Predictions of a model fitted to DFT for real and hypothetical materials (not calculations).

Crystal; Space group; System; Method; Remark; Result
GaAsP (P fraction 0.0625)/In₀.₃₁₂₅Ga₀.₆₈₇₅P₀.₉₃₇₅Sb₀.₀₆₂₅ heterostructure (substrate: GaAs(110)); -; -; ML-HSE06 + spin-orbit coupling; this method failed a lab check; valence band step from In₀.₃₁₂₅Ga₀.₆₈₇₅P₀.₉₃₇₅Sb₀.₀₆₂₅ to GaAs₀.₉₃₇₅P₀.₀₆₂₅ 0.23 eV
KTlNpCl₆; No. 163; -; ML-HSE06 hybrid DFT; -; clamped-ion dielectric permittivity ε(∞) 2.85
CrNi₃GaGe₃; No. 6; -; ML-DFT (PBEsol); -; bulk elastic modulus 151 GPa
In₆WO₁₂; No. 2; -; ML-r2SCAN meta-GGA; -; ε_elec from r2SCAN 4.75
2L-Hf₂AsTe₂; -; -; ML-r2SCAN+rVV10; this method failed a lab check; separation work 0.352 J/m^2
NiSe; R-3m; (0001) surface; ML-RPBE; -; energy of oxygen adsorption with the revised Perdew–Burke–Ernzerhof (RPBE) functional 2.31 eV
KRb₆Na₇In₃H₂₃; No. 6; -; ML-r2SCAN meta-GGA; -; effective mass of a hole (m*h) 3.05 m_e
Ca₃Co₂O₆; No. 15; -; ML-r2SCAN+U and HSE06; -; static dielectric constant ε0 15.5
W₃Te₂Se₄; No. 187; N_Te defect, under the most favorable growth conditions for the defect; ML-r2SCAN+rVV10 with HSE06 band edges; further charges may be stable; defect formation energy at mid-gap 0.89 eV
P₀.₈Y₀.₂O₂.₃/silicon insulator-semiconductor interface; -; -; ML-r2SCAN with hybrid band edges; "a learned potential made the glass; this method failed a lab check"; electron barrier height 3.80 eV
amorphous Y₀.₄₂Si₀.₃₆Ti₀.₂₂O₁.₂₃₆N₀.₃₆₉; -; -; ML-r2SCAN meta-GGA; a learned potential made the glass; formation energy -2.87 eV per atom
Ba₅PdGa₄; No. 123; -; ML-r2SCAN meta-GGA; -; bulk elastic modulus 28.0 GPa
YHf₂Ni₉; No. 166; -; ML-r2SCAN meta-GGA; -; ωp 2.68 eV
YMg₅In₂Te₂P₅; No. 2; -; ML-HSE06 hybrid DFT; -; estimated band gap 1.93 eV
orthorhombic ruthenium diphosphide (101)/cubic ruthenium monosilicide (100) interface; -; -; ML-r2SCAN+rVV10 with HSE06 band edges; -; valence band step from RuSi to RuP₂ -0.42 eV
amorphous Si₁₅Se₅₆S₂₉; -; -; ML-r2SCAN+D3; a learned potential made the glass; estimated E_gap (excl. tail states) 2.01 eV